Estimated by a model fitted to DFT

Within ML-predicted r²SCAN+rVV10, SrIn$_2$O$_4$ (100) (Pnma) on RbTmO$_2$ (0001) (R$\bar{3}$m) is found to have a work of separation (WoS) of 1.07 J/m2. Within ML-predicted r²SCAN+rVV10, YB$_6$ (111) (Pm$\bar{3}$m) on BaCu$_2$O$_2$ (100) (I4$_1$/amd) (remark: this method failed a lab check: work of separation) is found to have a work of separation (WoS) of 1.27 J/m2. Within ML-predicted r²SCAN+rVV10, CuInTe$_2$ (110) (I$\bar{4}$2d) on GeTe (11$\bar{2}$0) (R3m) is found to have a work of separation (WoS) of 0.7 J/m2. Bi$_4$Se$_3$ (0001) (R$\bar{3}$m) on TiSi$_2$ (010) (Fddd) was studied in ML-predicted r²SCAN+rVV10, where its work of separation (WoS) equals 0.79 J/m2. Within ML-predicted r²SCAN+rVV10, P63/mmc Os(0001) on R-3m BaNiF6(11-20) (remark: this method failed a lab check: work of separation) is found to have a work of separation (WoS) of 2.22 J/m2. Sn(100) on TiC(001) (rock salt structure) was studied in ML-predicted r²SCAN+rVV10 (remark: this method has passed no lab check, and failed one on pairs that react), where its interfacial cleavage energy equals 1.23 J/m2. La$_3$TaO$_7$ (100) (Cmcm) on Cu$_3$VS$_4$ (100) (P$\bar{4}$3m) was studied in ML-predicted r²SCAN+rVV10, where its work of separation (WoS) equals 1.31 J/m2. YB$_6$ (110) (Pm$\bar{3}$m) on Sr$_2$Nb$_5$O$_9$ (001) (P4/mmm) was studied in ML-predicted r²SCAN+rVV10, where its work of separation (WoS) equals 1.67 J/m2. CaH$_2$ (100) (Pnma) on SbI$_3$ (0001) (R$\bar{3}$) was studied in ML-predicted r²SCAN+rVV10, where its work of separation (WoS) equals 0.31 J/m2. V$_8$N (100) (P4$_2$/mnm) on MgO (100) (Fm$\bar{3}$m) was studied in ML-predicted r²SCAN+rVV10 (remark: this method failed a lab check: work of separation), where its work of separation (WoS) equals 1.56 J/m2. Within ML-predicted r²SCAN+rVV10, BaAg$_5$ (0001) (P6/mmm) on ScAl$_3$N$_4$ (010) (Cm) [wurtzite (11-20)] (remark: this method failed a lab check: work of separation) is found to have a work of separation (WoS) of 1.16 J/m2. Within ML-predicted r²SCAN+rVV10, NaErS$_2$ (0001) (R$\bar{3}$m) on Si$_3$N$_4$ (0001) (P6$_3$/m) is found to have a work of separation (WoS) of 1.27 J/m2. TbHg (100) (Pm$\bar{3}$m) on Cu (110) (Fm$\bar{3}$m) was studied in ML-predicted r²SCAN+rVV10, where its work of separation (WoS) equals 3.13 J/m2. Within ML-predicted r²SCAN+rVV10, MgF$_2$ (110) (P4$_2$/mnm) on Ba$_3$V$_2$O$_8$ (0001) (R$\bar{3}$m) is found to have a work of separation (WoS) of 0.36 J/m2. Within ML-predicted r²SCAN+rVV10, Mo$_5$Ge$_3$ (101) (I4/mcm) on Nb$_5$Si$_3$ (101) (I4/mcm) is found to have a work of separation (WoS) of 5.21 J/m2. Within ML-predicted r²SCAN+rVV10, YH$_2$ (111) (Fm$\bar{3}$m) on Sr$_2$Ru$_3$O$_{10}$ (100) (C2/m) is found to have a work of separation (WoS) of 3.39 J/m2. Within ML-predicted r²SCAN+rVV10, Ti$_8$C$_5$ (01$\bar{1}$2) (R$\bar{3}$m) on ScPd$_3$ (100) (Pm$\bar{3}$m) is found to have a work of separation (WoS) of 3.26 J/m2. the interface between Rh (111) and V-ended V$_3$Si (111) was studied in ML-predicted r²SCAN+rVV10 (remark: this method has passed no lab check, and failed one on pairs that react), where its interfacial cleavage energy equals 5.35 J/m2. Within ML-predicted r²SCAN+rVV10, Pm-3m NbRh3(100) on P21/m HfSe3(001) (remark: this method failed a lab check: work of separation) is found to have a work of separation (WoS) of 2.16 J/m2. Within ML-predicted r²SCAN+rVV10, P6/mmm ThNi2(10-11) on P42/mnm RuO2(100) is found to have a work of separation (WoS) of 3.75 J/m2. Within ML-predicted r²SCAN+rVV10, TaSb$_2$ (20$\bar{1}$) (C2/m) on CaGeN$_2$ (110) (I$\bar{4}$2d) (remark: this method failed a lab check: work of separation) is found to have a work of separation (WoS) of 1.08 J/m2. Within ML-predicted r²SCAN+rVV10, HoRh (110) (Pm$\bar{3}$m) on FePt (101) (P4/mmm) is found to have a work of separation (WoS) of 3.33 J/m2. Within ML-predicted r²SCAN+rVV10, Cs$_2$HgO$_2$ (110) (I4/mmm) on HfS$_2$ (0001) (P$\bar{3}$m1) is found to have a work of separation (WoS) of 0.3 J/m2. Within ML-predicted r²SCAN+rVV10, TiRe (111) (Pm$\bar{3}$m) on Mo$_2$N (100) (I4$_1$/amd) is found to have a work of separation (WoS) of 4.38 J/m2. Within ML-predicted r²SCAN+rVV10, Ti$_2$GaN (0001) (P6$_3$/mmc) on ZrS$_3$ (001) (P2$_1$/m) (remark: this method failed a lab check: work of separation) is found to have a work of separation (WoS) of 4.01 J/m2. Ba$_3$SnO (110) (Pm$\bar{3}$m) on Ti$_2$O (0001) (P$\bar{3}$m1) was studied in ML-predicted r²SCAN+rVV10, where its work of separation (WoS) equals 1.27 J/m2. TaNi$_2$ (001) (I4/mmm) on Mg (0001) (P6$_3$/mmc) was studied in ML-predicted r²SCAN+rVV10, where its work of separation (WoS) equals 3.11 J/m2. Tm (0001) (P6$_3$/mmc) on InSb (111)A (F$\bar{4}$3m) was studied in ML-predicted r²SCAN+rVV10 (remark: this method failed a lab check: work of separation), where its work of separation (WoS) equals 2.25 J/m2. InF$_3$ (10$\bar{1}$4) (R$\bar{3}$c) on KBrO$_3$ (11$\bar{2}$0) (R3m) was studied in ML-predicted r²SCAN+rVV10, where its work of separation (WoS) equals 0.85 J/m2. Tm$_2$O$_2$S (01$\bar{1}$1) (P$\bar{3}$m1) on Ga$_4$GeO$_8$ (001) (C2/m) was studied in ML-predicted r²SCAN+rVV10, where its work of separation (WoS) equals 1.21 J/m2. ZrMo$_2$ (111) (Fd$\bar{3}$m) on BaCO$_3$ (100) (Pnma) was studied in ML-predicted r²SCAN+rVV10 (remark: this method failed a lab check: work of separation), where its work of separation (WoS) equals 1.3 J/m2. P63/mmc Zr2InN(0001) on Fm-3m ScAs(100) was studied in ML-predicted r²SCAN+rVV10, where its work of separation (WoS) equals 2.81 J/m2.